ML estimates for materials that may not exist (not calculations):

formula; symmetry; theory; remark; estimated band gap [eV]
Cl8 Hg1 Na3 Tl3; R-3m, No. 166; ML-HSE06; -; 3.18
Er1 Hg1 Rb1 Te3; Cmcm, No. 63; an ML model of an optimally tuned hybrid with spin-orbit coupling; 4f levels left out; 1.83
Ba1 O4 Sn3; P21/c, No. 14; ML-HSE06; -; 2.12
MgYGaTiO6; R3; ML-HSE06; -; 5.31
Cl16 F32 N16 O48 Th1 Xe15; Cm, No. 8; ML-HSE06; -; 1.78
As1 Mo2 O9 Y1; C2/c, No. 15; an ML model of an optimally tuned hybrid with spin-orbit coupling; -; 5.40
Ga1 O6 Sb1 Ti1; Pbcn, No. 60; ML-DD-r2SCANH with spin-orbit coupling; -; 4.71
Al3AsS3; Cm; ML-G0W0 with spin-orbit coupling; -; 2.99